Machine-learning estimates, not calculations

orthorhombic CaZrO3 (100) grown on cubic AlAs (110) by ML-estimated r²SCAN+rVV10 → interfacial work of separation 2 J m⁻²
Zn (0001)/PbF2 (110) stack by ML-estimated r²SCAN+rVV10 (remark: this method failed a lab check: a work of adhesion's change between two substrates) → interfacial work of separation 0.3 J m⁻²
cubic BaNbO3 (100) grown on cubic PtSn2 (111) by ML-estimated r²SCAN+rVV10 → interfacial work of separation 1.3 J m⁻²
GaSe (0001) [P-6m2] grown on cubic BeSe (111)A by ML-estimated r²SCAN+rVV10 → interfacial work of separation 0.3 J m⁻²
tetragonal NbRu (110) grown on cubic TbMg (100) by ML-estimated r²SCAN+rVV10 → interfacial work of separation 3.3 J m⁻²
Pm-3m SrZrO3(110) on I-42d CuGaTe2(110) by ML-estimated r²SCAN+rVV10 → interfacial work of separation 1.2 J m⁻²
cubic Mo (111) grown on cubic Na (111) by ML-estimated r²SCAN+rVV10 → interfacial work of separation 1.5 J m⁻²
rhombohedral Ni3Se2 (10-11) grown on tetragonal LaOF (100) by ML-estimated r²SCAN+rVV10 (remark: this method failed a lab check: work of separation) → interfacial work of separation 0.6 J m⁻²
Pm-3m ThRh3(110) on F-43m ZnSe(100) by ML-estimated r²SCAN+rVV10 (remark: this method failed a lab check: work of separation) → interfacial work of separation 2.1 J m⁻²
Pm-3m TiRu(111) on P6/mmm CoSn(10-10) by ML-estimated r²SCAN+rVV10 → interfacial work of separation 3.4 J m⁻²
orthorhombic W2C (010) grown on monoclinic Ta2O5 (110) by ML-estimated r²SCAN+rVV10 (remark: this method failed a lab check: work of separation) → interfacial work of separation 2.3 J m⁻²
tetragonal WSi2 (001) grown on rhombohedral AgScO2 (0001) by ML-estimated r²SCAN+rVV10 (remark: this method failed a lab check: work of separation) → interfacial work of separation 2.2 J m⁻²
cubic Pt (100) grown on tetragonal NbPd3 (112) by ML-estimated r²SCAN+rVV10 → interfacial work of separation 4.7 J m⁻²
orthorhombic FeAl3Si2 (001) grown on tetragonal TiAl3 (001) by ML-estimated r²SCAN+rVV10 → interfacial work of separation 3.5 J m⁻²
cubic GaP (100) grown on orthorhombic CoAsS (010) by ML-estimated r²SCAN+rVV10 → interfacial work of separation 1.2 J m⁻²
Pm-3m NiAl(110) on P-6m2 NbN(10-12) by ML-estimated r²SCAN+rVV10 → interfacial work of separation 3.3 J m⁻²